# Properties predicted by machine learning for materials that may not exist (not simulated directly)

| crystal | space group | theory | width of the hyperbolic region [eV] |
|---|---|---|---|
| Ir6ZrMg5 | Cmmm | ML-DFT (r2SCAN) | 0.000 |
| AuZnAs2 | Imm2 | ML-DFT (r2SCAN) | 0.248 |
| Sn9MgCa2 | R-3m | ML-DFT (r2SCAN) | 0.000 |
| Rh10BAs4 | R-3m | ML-DFT (r2SCAN) | 0.000 |
| PtGaAu2Ba | P4/nmm | ML-DFT (r2SCAN) | 0.000 |
| SnCd5P | P-3m1 | ML-DFT (r2SCAN) | 0.000 |
| Nb5Pd4Ni | P4/mmm | ML-DFT (r2SCAN) | 0.000 |
| AuPdTi3 | I4mm | ML-DFT (r2SCAN) | 0.000 |
| Ti12Mn5VRu3Rh | Pmmn | ML-DFT (r2SCAN) | 0.000 |
| CaLaGa3 | Cmcm | ML-DFT (r2SCAN) | 0.000 |
| Al3PdCa | I4mm | ML-DFT (r2SCAN) | 0.000 |
| Ag3Zr | P6_3/mmc | ML-DFT (r2SCAN) | 0.000 |